Within ML-r2SCAN+rVV10 with HSE06 band edges, a Cu(110)/RbF(100) stack (remark: this method failed a lab check) is found to have an electron barrier of 2.31 eV. Within ML-r2SCAN+rVV10 with HSE06 band edges, a TaB2(10-11)/Cu2SnS3(010) stack (remark: this method failed a lab check) is found to have an electron barrier of -0.10 eV. a Sb2Te(0001)/AlGa3N4(010) [wurtzite (11-20)] stack was studied in ML-r2SCAN+rVV10 with HSE06 band edges (remark: this method failed a lab check), where its electron barrier equals 1.81 eV. Fm-3m VN(100) on I4/mmm Sr2ZnN2(110) was studied in ML-r2SCAN+rVV10 with HSE06 band edges (remark: this method failed a lab check), where its electron barrier equals 0.11 eV. P63/m Nb3S4(11-20) on Fm-3m PbSe(110) was studied in ML-r2SCAN+rVV10 with HSE06 band edges (remark: this method failed a lab check), where its electron barrier equals -0.22 eV. Pm-3m Ti3AlC(100) on C2/c ZrMo2O8(001) was studied in ML-r2SCAN+rVV10 with HSE06 band edges (remark: this method failed a lab check), where its electron barrier equals 0.46 eV. Within ML-r2SCAN+rVV10 with HSE06 band edges, a ScPt(110)/Ag3AsS3(11-20) stack (remark: this method failed a lab check) is found to have an electron barrier of 0.92 eV. I4/mcm W2B(001) on Pnma CaZrO3(100) was studied in ML-r2SCAN+rVV10 with HSE06 band edges (remark: this method failed a lab check), where its electron barrier equals 1.25 eV.